Estimates, from a fitted model

Columns: ML-estimated fundamental band gap [electron volts]; ML-estimated highest phonon frequency [cm-1]; ML-estimated static dielectric constant
Zn₀.₇₅Cd₀.₂₅F₂, 7.14, 508, 8.0
Si₀.₉₉Ge₀.₀₁, 1.11, 520, 11.6
CaNd₂O₄, 4.98, 578, 23.4
BaMg₀.₈Zn₀.₂BiF, 0.73, 288, 16.1
Ba₂Ru₂O₇, 0.51, 717, 32.0
Lu₀.₁₁Ho₀.₈₉VO₄, 3.75, 892, 11.0
Co₃Si₀.₂In₁.₈S₂ (No. 166), 0.51, 468, 31.8
Ir(In3O5)4, 2.75, 695, 16.3
In₀.₂Ga₀.₈Cu₀.₇₈Se₂, 1.47, 258, 10.8
Rb2Li0.94Ag0.06NbS4, 2.85, 517, 7.7
MnVBi₂O₆, 1.37, 707, 37.2
BTeBi₃S₉, 1.24, 767, 28.0
Sr₂.₃Ba₀.₇Cl₀.₉₂O₀.₀₆Sb, 0.76, 211, 13.7
MgC₀.₉₁Si₀.₀₉O₃, 7.05, 1502, 7.0
Zn₂W₃O₈, 1.81, 829, 13.1
Co(AsN₂)₂, 2.25, 1026, 9.6
Mg₀.₄₃Hg₀.₅₇Se, 1.28, 301, 14.4
Cs₀.₂₅Rb₀.₇₅PbCl₃, 3.22, 201, 22.0
Cu₃NbS₃.₈₈Se₀.₁₂, 2.56, 432, 6.2
Ba3Bi2WS9, 1.46, 414, 35.7
Ba₅AgO₆ (No. 12), 1.76, 440, 21.7
Bi₂Te₀.₃S₂.₇, 0.74, 267, 91
TlCuSiSe3, 1.65, 465, 15.5
YbSc₀.₆₉Mn₀.₃₁O₃ (No. 185), 2.73, 698, 17.6